Estimated by a model fitted to DFT

## rutile SnO2 (P42/mnm), C on O's site next to F on O's site
estimated hybrid DFT (HSE06) results
remark: shallow levels aren't counted
(3+/0) thermodynamic transition level above the valence band edge: 2.16 eV

## zinc-blende ZnTe, vacancy-assisted diffusion of substitutional zirconium on zinc sites, net charge 0
ML-predicted DFT (r2SCAN) results
migration barrier: 1.46 eV

## β-SiC, phosphorus–chlorine complex (P_Si–Cl_i)
ML-hybrid DFT (HSE06) results
association energy for neutral pair from neutral constituents (positive means attraction): 1.04 eV

## theta-Al2O3, manganese interstitial neighboring the vanadium interstitial
ML-predicted hybrid DFT (HSE06) results
remark: shallow levels aren't counted
(5+/4+) thermodynamic transition level above the valence band edge: 0.46 eV

## zinc-blende GaSb, diffusion of interstitial phosphorus, net charge 0
ML-estimated hybrid DFT (HSE06) results
migration barrier: 0.55 eV

## polar orthorhombic HfO2 (Pca21, no. 29), scandium–tungsten complex (Sc_Hf–W_Hf)
ML-estimated hybrid DFT (HSE06) results
association energy for Fermi level at the host's own trapped hole's level (positive means attraction): -0.02 eV

## garnet Y3Al5O12, diffusion of interstitial beryllium, doubly positive
estimated DFT (r2SCAN) results
migration barrier: 0.9 eV

## wurtzite GaN (P63mc), F on N's site next to interstitial Ga
estimated hybrid DFT (HSE06) results
remark: shallow levels aren't counted
(3+/1+) thermodynamic transition level above the valence band edge: 1.95 eV

## zinc-blende GaAs (F-43m), Cl on As's site next to interstitial Mn
surrogate hybrid DFT (HSE06) results
association energy for EF at the CBM (positive means attraction): 0.75 eV

## diamond cubic Si, silver–iron complex (Ag_Si–Fe_i)
ML-hybrid DFT (HSE06) results
remark: shallow levels aren't counted
(1+/0) thermodynamic transition level below the conduction band edge: 0.61 eV

## β-Ga2O3, zinc–carbon complex (Zn_Ga–C_i)
ML-predicted hybrid DFT (HSE06) results
association energy for Zn_Ga (q = -1) + C_i (q = +1) → (Zn_Ga–C_i) (q = 0) (positive means attraction): 0.71 eV

## 2H-AlN, iron–vacancy complex (Fe_Al–V_N)
estimated hybrid DFT (HSE06) results
association energy for Fe_Al (q = 0) + V_N (q = +2) → (Fe_Al–V_N) (q = +2) (positive means attraction): 0.76 eV